formula & method & unrelaxed separation energy per unit area [J/m2] \\
\hline
monolayer BiOBr supported on TaS$_{2}$ & ML-r2SCAN+rVV10 & 0.23 \\
monolayer h-BN on RhTe2 & ML-r2SCAN+rVV10 & 0.25 \\
monolayer MoSi$_{2}$N$_{4}$ supported on NbN(100) & ML-r2SCAN+rVV10 & 0.66 \\
monolayer BiOBr supported on RhTe$_{2}$ & ML-r2SCAN+rVV10 & 0.23 \\